Estimates, from a fitted model

ML-estimated transverse velocity [km/s]:
BaMg(SiO3)2 = 3.42
Y3AlSi = 3.53
Ag0.98K0.02SbTe2 = 1.63
Ru3Si = 3.33
Mn1.071Hg0.0018Zn0.0072TeAg0.02 = 1.86
Mg2Si0.44Sn0.55Bi0.009Pb0.001 = 3.55
Li2NiPd = 2.32